Q: What does ML-r²SCAN with HSE06 band edges give for NbB2 on an O-terminated diamond (100) substrate (remark: this method failed a lab check)?
A: The n-type Schottky barrier height is 3.68 eV.

Task: estimate the ML-r2SCAN result for lanthanum in silver at 600 K.
Answer: grain boundary segregation free energy -0.93 eV

Q: What does ML-r2SCAN give for In2AlO4 [Cmcm]?
A: The ΔEf is -2.13 eV/atom.

Task: estimate the ML-r2SCAN result for the (20-1) surface of K2V4O10(SeO3) [C2/m].
Answer: ionization potential (IP) 7.00 eV

Task: estimate the ML-r2SCAN result for largely disordered HfPt on amorphous HfO2 with 7 O/nm² between them (remark: a learned potential made the glass; this method failed a lab check).
Answer: effective work function 3.91 eV

Q: What does ML-HSE06 + SOC give for Al0.875Ga0.125As/GaAs0.375P0.625 on Al0.25Ga0.75P(001) (remark: this method failed a lab check)?
A: The valence band step from the second layer to the first layer is -0.12 eV.

Task: estimate the ML-r²SCAN+rVV10 result for the Ru (0001) (P6_3/mmc)/KNdTe2 (10-14) (R-3m) interface (remark: this method failed a lab check).
Answer: work per unit area to separate the interface into two free surfaces 1.61 J/m²

Task: estimate the ML model of a learned potential result for amorphous As16Sb37Ga9S38.
Answer: density (d) 4.66 g/cc